Surrogate-model predictions

ML-estimated HSE predicts that Sc_Zr-N_i in ordered Hf0.5Zr0.5O2 (Pc) (ordered mixed crystal) (remark: shallow levels aren't counted) has a (2+/+) thermodynamic transition level below the conduction band edge of 4.11 eV. ML-HSE gives Ga_Si-H_i in alpha-quartz silicon dioxide (P3221) an Eb for Fermi level at the conduction band minimum (positive means attraction) of -0.81 eV. ML-HSE gives In_Al-Zn_Al in theta-aluminium oxide an Eb for Fermi level at the conduction band minimum (positive means attraction) of 0.02 eV. ML-estimated HSE predicts that Ag_Ge-Fe_i in argutite (germanium oxide) (remark: shallow levels aren't counted) has a (2+/+) thermodynamic transition level below the conduction band edge of 3.58 eV. ML-r²SCAN gives V_Ga-mediated As_Ga diffusion in β-gallia (q=-1) a migration barrier of 3.18 eV. estimated HSE predicts that La_Si-P_Si in 4H-silicon carbide has an Eb for (La_Si-P_Si)^2+ formed from La_Si^+ + P_Si^+ (positive means attraction) of -0.04 eV. ML-HSE predicts that V_O-Ni_i in bixbyite yttrium(III) oxide has an Eb for (V_O-Ni_i)^2+ formed from V_O^+ + Ni_i^+ (positive means attraction) of 0.54 eV. ML-HSE predicts that N_i-Ni_i in zincite (zinc(II) oxide) has an Eb for (N_i-Ni_i)^+ formed from N_i^0 + Ni_i^+ (positive means attraction) of 1.09 eV. surrogate r²SCAN predicts that V_Zr-mediated Se_Zr diffusion in rocksalt zirconium mononitride has a migration barrier of 3.32 eV. estimated HSE gives C_O-Co_i in monoclinic hafnium dioxide (P21/c) (remark: shallow levels aren't counted) a (0/-) thermodynamic transition level below the conduction band edge of 2.24 eV. ML-estimated HSE gives Lu migration by the interstitial mechanism in TiO2 (I41/amd) (anatase, charge +3) a migration barrier of 1.47 eV. surrogate HSE predicts that Co migration by the interstitial mechanism in MgO (Fm-3m) (rock-salt, charge +2) has a migration barrier of 0.52 eV. ML-HSE gives Se_C-V_C in diamond (carbon) (remark: shallow levels aren't counted) a (-/2-) thermodynamic transition level below the conduction band edge of 0.59 eV. ML-predicted HSE predicts that Ga_Zr-Re_Zr in monoclinic zirconium oxide has an Eb for neutral defects (positive means attraction) of 3.27 eV. ML-r²SCAN gives diffusion of interstitial As in rhombohedral yttrium oxyfluoride (q=-1) a migration barrier of 1.16 eV. ML-estimated HSE gives S_O-V_Zn in InGaZnO4 (IGZO) (P2/m) (ordered mixed crystal) an Eb for (S_O-V_Zn)^0 formed from S_O^0 + V_Zn^0 (positive means attraction) of 2.92 eV. ML-estimated HSE predicts that C_i-Cr_i in rhombohedral lanthanum aluminum oxide (R-3c) (remark: shallow levels aren't counted) has a (0/-) thermodynamic transition level above the valence band edge of 4.16 eV. surrogate r²SCAN gives diffusion of interstitial vanadium in fluorite-type calcium fluoride (q=+2) a migration barrier of 2.35 eV. ML-estimated HSE predicts that Ge_Si-Cl_i in diamond cubic silicon (Fd-3m) has an Eb for (Ge_Si-Cl_i)^0 formed from Ge_Si^0 + Cl_i^0 (positive means attraction) of -0.05 eV. ML-r²SCAN predicts that V_Ge-mediated Ga_Ge diffusion in diamond-cubic germanium (q=0) has a migration barrier of 1.14 eV. ML-predicted HSE predicts that S_N-Li_i in wurtzite gallium(III) nitride has an Eb for neutral defects (positive means attraction) of -0.42 eV. surrogate HSE gives Mg_Zn-Li_i in cubic zinc(II) sulfide (remark: shallow levels aren't counted) a (+/-) thermodynamic transition level above the valence band edge of 3.16 eV. ML-HSE gives Zr_In-Ni_i in bixbyite indium sesquioxide an Eb for Fermi level at the host's own trapped hole's level (positive means attraction) of -0.83 eV. ML-estimated HSE predicts that diffusion of interstitial Ge in bulk 2H-tungsten diselenide (q=0) has a migration barrier of 1.05 eV. ML-predicted r²SCAN predicts that diffusion of interstitial Ga in orthorhombic yttrium trifluoride (q=+3) has a migration barrier of 1.59 eV. ML-estimated HSE gives La_Si-Sn_Si in β-silicon nitride (remark: shallow levels aren't counted) a (-/2-) thermodynamic transition level above the valence band edge of 5.4 eV. ML-predicted HSE predicts that Al on Si's site next to Be on Si's site in Si2N2O (Cmc21) has an Eb for (Al_Si-Be_Si)^0 formed from Al_Si^0 + Be_Si^0 (positive means attraction) of 0.97 eV. ML-estimated HSE gives Ge_Ga-I_Sb in gallium antimonide-I (remark: shallow levels aren't counted) a (3+/+) thermodynamic transition level above the valence band edge of 0.18 eV. ML-estimated HSE gives Ta_La-Cr_i in hexagonal lanthanum(III) oxide (P-3m1) (remark: shallow levels aren't counted) a (+/0) thermodynamic transition level above the valence band edge of 4.26 eV. ML-estimated r²SCAN gives diffusion of interstitial Br in tetragonal stannous oxide (q=+1) a migration barrier of 0.79 eV. surrogate HSE gives Ga_B-N_B in h-boron nitride (P63/mmc) an Eb for (Ga_B-N_B)^0 formed from Ga_B^0 + N_B^0 (positive means attraction) of 0.55 eV. ML-HSE gives Sr on In's site next to Zn on Ga's site in CuAu-I ordered InGaAs2 (P-4m2) (an ordered alloy) an Eb for (Sr_In-Zn_Ga)^- formed from Sr_In^- + Zn_Ga^- + h⁺ (positive means attraction) of -0.07 eV.